Within ML-r2SCAN meta-GGA, amorphous W$_{0.47}$Cu$_{0.35}$B$_{0.18}$ alloy (remark: a learned potential made the glass) is found to have a formation energy of 0.27 eV/atom.

Within ML-r2SCAN meta-GGA, monoclinic Sr$_{12}$Au$_{5}$N$_{2}$ (C2/m) is found to have a bulk elastic modulus of 28.7 GPa.

Within ML-r2SCAN meta-GGA, orthorhombic Sc$_{4}$Ga$_{4}$Ru$_{3}$Rh (Imm2) is found to have an E$_{form}$ of -0.70 eV/atom.

The (0001) face of rhombohedral Y$_{6}$MoO$_{12}$ (R-3) was studied in ML-r2SCAN meta-GGA, where its VBM depth below vacuum equals 6.14 eV.

Within ML-r2SCAN meta-GGA, monoclinic BaTi$_{2}$NbSb$_{3}$ (Pm) is found to have a predicted band gap of 0.00 eV.

Within ML-HSE06 hybrid DFT, triclinic C$_{10}$H$_{14}$Cu$_{2}$N$_{4}$O$_{8}$ (P-1) is found to have a predicted band gap of 3.77 eV.

triclinic NaLiNi$_{3}$S$_{4}$ (P-1) was studied in ML-HSE06, on the structure from r2SCAN+rVV10, where its ion-clamped dielectric constant from the HSE06 hybrid functional equals 7.56.

Within ML-r2SCAN with HSE06 band edges, a Pd$_{Ta}$ center in orthorhombic Ta$_{2}$Pd$_{3}$S$_{8}$ (Pbam) (remark: further charges may be stable) is found to have a donor level (1+/0) above E$_{v}$ of 0.45 eV.